Values estimated by a neural network for possibly hypothetical materials (not simulated directly).

## Ce(111) on AlF3(11−20) (rhombohedral trifluoride type)
ML-r²SCAN+rVV10 with HSE06 band edges results
electron barrier height: 2.36 eV

## Zr3Ta on amorphous HfO2
ML-r²SCAN results
remark: a learned potential made the glass; this method failed a lab check
effective metal work function: 3.53 eV

## AuMn8 (space group R-3)
ML-r²SCAN results
bulk modulus B0: 82 GPa

## RaSb2F12 (space group C2)
ML-r²SCAN+rVV10 results
me*: 0.82 m_0